Machine-learning estimates, not calculations

{"formula": "V5Si3 (110) (I4/mcm)/Mo5Si3 (100) (I4/mcm) interface", "xc": "ML-predicted r²SCAN+rVV10", "work of separation [J m-2]": 4.9}
{"formula": "Au (111) (Fm-3m)/ErMg (100) (Pm-3m) interface", "xc": "ML-predicted r²SCAN+rVV10", "work of separation [J m-2]": 3.4}
{"formula": "InP (111)B (F-43m)/GaSb (111)B (F-43m) interface", "xc": "ML-predicted r²SCAN+rVV10", "work of separation [J m-2]": 1.5}
{"formula": "Pm-3m MgAu(111) on Im-3m Mo(110)", "xc": "ML-predicted r²SCAN+rVV10", "work of separation [J m-2]": 3}